compound & symmetry & functional & result \\
\hline
Sc$_{4}$Sn$_{3}$O$_{12}$ & #2 & ML-r²SCAN & CBM effective mass 0.53 m₀ \\
P-3m1 Ba3MgNb2O9(10-12) on P21/c As2Se3(010) & - & ML-r²SCAN+rVV10 with HSE06 band edges & valence band step from the substrate to the film -1.87 eV \\